formula & symmetry & functional & volume-specific absorption cross-section σ$_{abs}$/V of a small sphere in H₂O (400–700 nm) [μm²/μm³] \\
\hline
Pd$_5$NaP & P4/mmm, No. 123 & ML-r2SCAN & 18.2 \\
PtAuGa$_2$ & P$\bar{3}$m1, No. 164 & ML-r2SCAN & 20.2 \\
SrNi$_4$Sn$_4$ & I4/m, No. 87 & ML-r2SCAN & 14.5 \\
Zr$_4$NbAs$_5$ & C2/m, No. 12 & ML-r2SCAN & 16.1 \\
Au$_4$Mo$_3$Zn & Pmmm, No. 47 & ML-r2SCAN & 11.3 \\
La$_2$RhZn$_5$ & Cmcm, No. 63 & ML-r2SCAN & 18.5 \\
CuAuBi$_3$ & P2$_1$/m, No. 11 & ML-r²SCAN+rVV10 & 12.4 \\
Sc$_4$Ni$_2$Pt & R$\bar{3}$m, No. 166 & ML-r2SCAN & 19.0 \\
PtAgMgIn & P4mm, No. 99 & ML-r2SCAN & 21.5 \\
Y$_6$Mg$_{23}$Ga & Fm$\bar{3}$m, No. 225 & ML-r2SCAN & 15.1 \\
MoCo$_6$Ge & P$\bar{6}$m2, No. 187 & ML-r2SCAN & 8.58 \\
Mg$_4$Cu$_{15}$Sn & P4/mmm, No. 123 & ML-r2SCAN & 25.9 \\
ZrMg3F2 & P4/mmm & ML-r2SCAN & 19.5 \\
Ac$_6$RhP$_2$S$_3$ & C2/m, No. 12 & ML-r2SCAN & 12.1 \\
Zr$_2$Cu$_3$Sn$_6$Pd$_3$Pt$_4$ & I4/mmm, No. 139 & ML-r2SCAN & 14.8 \\
Sr$_4$Pd$_2$In$_3$ & C2/m, No. 12 & ML-r2SCAN & 34.0 \\